Machine-learning estimates, not calculations

P-3m1 Ti2O(01-11) on Fm-3m TiN(100) was studied in ML-predicted r2SCAN+rVV10, where its interfacial work of separation equals 2.2 J m-2.

GaAs (110)/K$_2$O (110) was studied in ML-predicted r2SCAN+rVV10, where its interfacial work of separation equals 0.9 J m-2.

P63/mmc Sr(0001) on C2/m TaSb2(001) was studied in ML-predicted r2SCAN+rVV10, where its interfacial work of separation equals 2.1 J m-2.

Within ML-predicted r2SCAN+rVV10, Nb$_3$Si (100)/KCl (100) (remark: this method failed a lab check: work of separation) is found to have an interfacial work of separation of 0.7 J m-2.

AlAs (111)A/GaP (111)B was studied in ML-predicted r2SCAN+rVV10, where its interfacial work of separation equals 2.8 J m-2.

Ir(111) on Y-ended YB2(0001) (aluminium diboride structure) was studied in ML-predicted r2SCAN+rVV10 (remark: this method has passed no lab check, and failed one on pairs that react), where its interfacial work of separation equals 4.4 J m-2.

Within ML-predicted r2SCAN+rVV10, Au (111)/BaCu$_2$O$_2$ (112) (remark: this method failed a lab check: work of separation) is found to have an interfacial work of separation of 1.1 J m-2.

Immm Rb2PtS2(011) on R-3m NaInSe2(10-11) was studied in ML-predicted r2SCAN+rVV10, where its interfacial work of separation equals 0.5 J m-2.

Within ML-predicted r2SCAN+rVV10, InTe (111)/NbRu (101) is found to have an interfacial work of separation of 2.2 J m-2.

Li (100)/CaTiO$_3$ (010) was studied in ML-predicted r2SCAN+rVV10 (remark: this method failed a lab check: work of separation), where its interfacial work of separation equals 1.8 J m-2.

MoSi$_2$ (001)/Sb$_2$Te (0001) was studied in ML-predicted r2SCAN+rVV10, where its interfacial work of separation equals 0.9 J m-2.

Within ML-predicted r2SCAN+rVV10, P-3m1 La2O2Se(0001) on P42/nmc ZrO2(100) is found to have an interfacial work of separation of 2.1 J m-2.